Within ML-r²SCAN, Y2Hf3Ge4 (P4_12_12) is found to have a bulk modulus of 113 GPa.

Sr6TbY3Nb6Si2Pt2 (Pmm2) was studied in ML-r²SCAN, where its bulk modulus equals 46.1 GPa.

Within ML-r2SCAN+rVV10, Y8SnAs3Te4 (R-3m) is found to have a bulk modulus of 72 GPa.

BaZnSb2O5 (I-4c2) was studied in ML-r²SCAN, where its bulk modulus equals 49.9 GPa.

Within ML-r2SCAN+rVV10, Ca3MnRhO3 (I-4) is found to have a bulk modulus of 104 GPa.

Within ML-r²SCAN, Mo3Mn2C3 (P4_2/mmc) is found to have a bulk modulus of 230 GPa.

Within ML-r²SCAN, Ba3SiS2 (Pmma) is found to have a bulk modulus of 37.9 GPa.

Within ML-r²SCAN, ScAl3Ga3Fe3Ni3 (P-1) is found to have a bulk modulus of 128 GPa.